ML estimates for real and hypothetical materials

Compound, Symmetry, Theory, Remark, Result
triclinic Mo₃Si₂O₁₃, P-1, ML-r2SCAN+U, without LO-TO splitting, ω_max(Γ) 1133 cm-1
tetragonal Mn₂Au(001)/TiSi₂(010) (Fddd) interface, -, ML-r2SCAN+rVV10, this method failed a lab check, separation work 3.07 J m-2
LaInO₃/BiYO₃ interface (substrate: SrTiO₃(001)), -, an ML model of a dielectric-dependent hybrid + SOC, this method failed a lab check, CBM of BiYO₃ relative to LaInO₃ -0.49 eV
hexagonal vanadium molybdenum nitride V₅MoN₆, P-62m, ML-DFT-r2SCAN, -, bulk elastic modulus 358 GPa